Machine-learning estimates, not calculations

* P-62m Pd2Si(10-10) on Cmcm SrSn(001): surrogate r2SCAN+rVV10 work per unit area to separate the interface into two free surfaces 1.86 J/m²
* Y3Ge5(001) (Fdd2) covered by titanium carbide (100) (Fm-3m): surrogate r2SCAN+rVV10 work per unit area to separate the interface into two free surfaces 1.5 J/m²
* cobalt monoboride (110) (Pnma) covered by trinickel diselenide (10-11) (R32): surrogate r2SCAN+rVV10 work per unit area to separate the interface into two free surfaces 2.21 J/m²
* Ca3SiO(100) (Pnma) covered by silver molybdate (110) (Fd-3m): surrogate r2SCAN+rVV10 work per unit area to separate the interface into two free surfaces 2.25 J/m²